| compound | symmetry | method | √⟨v_F²⟩ [×10⁵ m/s] |
|---|---|---|---|
| orthorhombic RhCo₄Zn₂Hf | Pmmm, no. 47 | ML-r2SCAN meta-GGA | 3.03 |
| trigonal Bi₂YTm | P3̄m1, no. 164 | ML-r2SCAN meta-GGA | 6.84 |
| rhombohedral Sb₄Te₂S | R3̄m, no. 166 | ML-r2SCAN+rVV10 | 4.03 |
| Te3As3S | P21/m | ML-r2SCAN+rVV10 | 8.1 |
| Ba4Sc8Fe3Pt3 | C2/c | ML-r2SCAN meta-GGA | 1.64 |
| orthorhombic ruthenium arsenide | Pnma, no. 62 | ML-r2SCAN meta-GGA | 2.40 |
| orthorhombic Pt₅TaTi₂ | Ibam, no. 72 | ML-r2SCAN meta-GGA | 2.77 |
| hexagonal IrNiNbY | P6̄2m, no. 189 | ML-r2SCAN meta-GGA | 3.13 |
| orthorhombic ScAlCa | Pnma, no. 62 | ML-r2SCAN meta-GGA | 2.52 |
| Sc6As3TeSe2 | C2/m | ML-r2SCAN meta-GGA | 5.21 |
| tetragonal AgHoCa₄ | P4/mmm, no. 123 | ML-r2SCAN meta-GGA | 3.54 |
| tetragonal CoMo₄Nb₅ | P4/mmm, no. 123 | ML-r2SCAN meta-GGA | 5.51 |